Surrogate-model predictions

With surrogate DFT-r2SCAN, we obtain for Cu migration by the vacancy mechanism in TaC (space group Fm-3m) (rock-salt, on C's site, paired with a vacancy of C) a migration barrier of 4.05 eV.
Calculations on a nitrogen–scandium defect pair (N(i)–Sc(Hf)) in monoclinic HfO2 (space group P21/c) with surrogate DFT-HSE06 (remark: shallow levels aren't counted) yield a (+2/+1) defect level above the top of the valence band of 1.41 eV.